{"compound": "(ZrO2)0.901(La2O3)0.099 glass", "method": "ML-r2SCAN meta-GGA", "remark": "a learned potential made the glass", "static relative permittivity ε_r": 24.3}
{"compound": "amorphous Si87Be13 oxide", "method": "ML-r2SCAN meta-GGA", "remark": "a learned potential made the glass", "static relative permittivity ε_r": 4.01}
{"compound": "amorphous Al50Si50 oxynitride with 20% N", "method": "ML-r2SCAN meta-GGA", "remark": "a learned potential made the glass", "static relative permittivity ε_r": 6.96}
{"compound": "amorphous Sn65Zn21Hf14 oxide", "method": "ML-r2SCAN meta-GGA", "remark": "a learned potential made the glass", "static relative permittivity ε_r": 15.3}
{"compound": "amorphous Ga85Ni15 oxynitride with 50% N", "method": "ML-r2SCAN meta-GGA", "remark": "a learned potential made the glass", "static relative permittivity ε_r": 13.3}
{"compound": "50HfO2·33.7SiO2·16.3Al2O3 glass", "method": "ML-r2SCAN meta-GGA", "remark": "a learned potential made the glass", "static relative permittivity ε_r": 10.6}
{"compound": "amorphous Sb23Si47Te30", "method": "ML-r2SCAN meta-GGA", "remark": "a learned potential made the glass", "static relative permittivity ε_r": 19.2}
{"compound": "amorphous Ge22Sn20Se58", "method": "ML-r2SCAN meta-GGA", "remark": "a learned potential made the glass", "static relative permittivity ε_r": 21.7}
{"compound": "Ti0.83Al0.17O1.59N0.217 glass", "method": "ML-r2SCAN meta-GGA", "remark": "a learned potential made the glass", "static relative permittivity ε_r": 27.7}
{"compound": "amorphous Al88Co12 oxide", "method": "ML-r2SCAN meta-GGA", "remark": "a learned potential made the glass", "static relative permittivity ε_r": 9.1}
{"compound": "(Al2O3)0.9(Y2O3)0.1 glass", "method": "ML-r2SCAN meta-GGA", "remark": "a learned potential made the glass", "static relative permittivity ε_r": 9.5}
{"compound": "amorphous Sn76Zn18Hf6 oxide", "method": "ML-r2SCAN meta-GGA", "remark": "a learned potential made the glass", "static relative permittivity ε_r": 15.0}
{"compound": "Mo34Si18H48 glass (density 2.080 g/cm³)", "method": "ML-r2SCAN meta-GGA", "remark": "a learned potential made the glass", "static relative permittivity ε_r": 14.1}
{"compound": "Al9Te18Se73 glass", "method": "ML-r2SCAN meta-GGA", "remark": "a learned potential made the glass", "static relative permittivity ε_r": 14.2}
{"compound": "amorphous As17Ga17Ge22Se44", "method": "ML-r2SCAN meta-GGA", "remark": "a learned potential made the glass", "static relative permittivity ε_r": 15.4}
{"compound": "amorphous La71Cu29 oxide", "method": "ML-r2SCAN meta-GGA", "remark": "a learned potential made the glass", "static relative permittivity ε_r": 23.6}
{"compound": "45.4B2O3·22.7La2O3·31.9SiO2 glass", "method": "ML-r2SCAN meta-GGA", "remark": "a learned potential made the glass", "static relative permittivity ε_r": 9.4}
{"compound": "72Bi2O3·28Ta2O5 glass", "method": "ML-r2SCAN meta-GGA", "remark": "a learned potential made the glass", "static relative permittivity ε_r": 27.5}
{"compound": "amorphous Al88Mg9Ni3 oxide", "method": "ML-r2SCAN meta-GGA", "remark": "a learned potential made the glass", "static relative permittivity ε_r": 8.7}
{"compound": "53.8Bi2O3·46.2TiO2 glass", "method": "ML-r2SCAN meta-GGA", "remark": "a learned potential made the glass", "static relative permittivity ε_r": 28.8}
{"compound": "amorphous Si42Al34N24 oxynitride with 82% N", "method": "ML-r2SCAN meta-GGA", "remark": "a learned potential made the glass", "static relative permittivity ε_r": 10.7}
{"compound": "39.9Ta2O5·60.1MgO glass", "method": "ML-r2SCAN meta-GGA", "remark": "a learned potential made the glass", "static relative permittivity ε_r": 15.7}
{"compound": "51.5In2O3·28.8ZnO·19.7ZrO2 glass", "method": "ML-r2SCAN meta-GGA", "remark": "a learned potential made the glass", "static relative permittivity ε_r": 17.0}
{"compound": "amorphous Zr34Y33Hf33 oxide", "method": "ML-r2SCAN meta-GGA", "remark": "a learned potential made the glass", "static relative permittivity ε_r": 21.0}
{"compound": "64.9SiO2·30.4Al2O3·4.7Y2O3 glass", "method": "ML-r2SCAN meta-GGA", "remark": "a learned potential made the glass", "static relative permittivity ε_r": 6.34}
{"compound": "Ag29Ge22Te49 glass", "method": "ML-r2SCAN meta-GGA", "remark": "a learned potential made the glass", "static relative permittivity ε_r": 27.9}
{"compound": "77.5HfO2·15.6Nb2O5·6.9SiO2 glass", "method": "ML-r2SCAN meta-GGA", "remark": "a learned potential made the glass", "static relative permittivity ε_r": 18.7}
{"compound": "Au32As26Se42 glass", "method": "ML-r2SCAN meta-GGA", "remark": "a learned potential made the glass", "static relative permittivity ε_r": 17.4}
{"compound": "60.8TeO2·36.1ZnO·3.1Ga2O3 glass", "method": "ML-r2SCAN meta-GGA", "remark": "a learned potential made the glass", "static relative permittivity ε_r": 16.7}
{"compound": "Si0.91La0.09O0.235N1.147 glass", "method": "ML-r2SCAN meta-GGA", "remark": "a learned potential made the glass", "static relative permittivity ε_r": 9.9}
{"compound": "amorphous La42Al42B9Si7 oxide", "method": "ML-r2SCAN meta-GGA", "remark": "a learned potential made the glass", "static relative permittivity ε_r": 14.7}
{"compound": "amorphous Zr49La30Ga14Hf7 oxide", "method": "ML-r2SCAN meta-GGA", "remark": "a learned potential made the glass", "static relative permittivity ε_r": 22.4}